Values estimated by a neural network for possibly hypothetical materials:

[ML-DFT-r2SCAN] iron vanadium sulfide (Fe2VS4) (space group #2): plasma frequency = 1.03 eV
[ML-DFT-r2SCAN] Ti2LaAl3 (space group Cmmm): plasma frequency = 2.93 eV
[ML-DFT-r2SCAN] Ni2AsSe (space group #187): plasma frequency = 5.43 eV
[ML-DFT-r2SCAN] Ca24Cu2Mo2Ru5O39 (space group #187): plasma frequency = 0.51 eV
[ML-r2SCAN+rVV10] La6Au2ON (space group #14): plasma frequency = 2.03 eV
[ML-DFT-r2SCAN] intermetallic Mg3Rh2Y (space group #65): plasma frequency = 4.17 eV
[ML-DFT-r2SCAN] intermetallic La3Cu2Ga3 (space group #63): plasma frequency = 2.40 eV
[ML-DFT-r2SCAN] intermetallic Mg17In11Ni2Pt (space group #51): plasma frequency = 4.58 eV
[ML-DFT-r2SCAN] Ca2Ni4SbSi3 (space group P-4m2): plasma frequency = 4.58 eV
[ML-DFT-r2SCAN] intermetallic Pd3Mg2Zn2 (space group #12): plasma frequency = 6.62 eV
[ML-r2SCAN+rVV10] Zn2PdIrS5 (space group Pm): plasma frequency = 1.96 eV
[ML-DFT-r2SCAN] intermetallic Rh4Ir2Pt (space group #166): plasma frequency = 8.18 eV
[ML-DFT-r2SCAN] intermetallic CaScV4 (space group #47): plasma frequency = 2.24 eV
[ML-DFT-r2SCAN] intermetallic HfZr6Sn6 (space group #191): plasma frequency = 3.02 eV
[ML-r2SCAN+rVV10] TaSiTe (space group P321): plasma frequency = 3.01 eV
[ML-DFT-r2SCAN] MgMn6Pd5RuAu (space group #119): plasma frequency = 2.67 eV
[ML-DFT-r2SCAN] intermetallic Mg5V2Ga10Ir3 (space group #119): plasma frequency = 2.06 eV
[ML-DFT-r2SCAN] La4Y16Si7Pd (space group R-3m): plasma frequency = 1.57 eV
[ML-DFT-r2SCAN] Ni6Si2As (space group #189): plasma frequency = 3.95 eV
[ML-DFT-r2SCAN] intermetallic Y2OsGaIr (space group #123): plasma frequency = 4.28 eV
[ML-DFT-r2SCAN] yttrium copper sulfide (Y3CuS2) (space group #71): plasma frequency = 3.08 eV
[ML-DFT-r2SCAN] S5Ir4Ge10 (space group #127): plasma frequency = 2.22 eV
[ML-DFT-r2SCAN] HfPd5Ge (space group Pbca): plasma frequency = 2.43 eV
[ML-DFT-r2SCAN] Mg6Pt2Al (space group Immm): plasma frequency = 4.16 eV
[ML-DFT-r2SCAN] scandium tantalum lead boride (Sc3Ta2Pb2B8) (space group #71): plasma frequency = 3.58 eV
[ML-DFT-r2SCAN] Th3SnN3 (space group C2/m): plasma frequency = 2.42 eV
[ML-DFT-r2SCAN] Sb4NaGeO (space group #63): plasma frequency = 4.01 eV
[ML-DFT-r2SCAN] Zr4BN2 (space group #63): plasma frequency = 2.82 eV
[ML-DFT-r2SCAN] TaAl7 (space group Fm-3m): plasma frequency = 5.94 eV
[ML-DFT-r2SCAN] Y3Mn2Fe3Ni21Ru4 (space group #12): plasma frequency = 2.55 eV
[ML-DFT-r2SCAN] intermetallic Ti3PtRh2Ga3 (space group #189): plasma frequency = 1.79 eV
[ML-DFT-r2SCAN] intermetallic Pt12In3Mg (space group #123): plasma frequency = 4.58 eV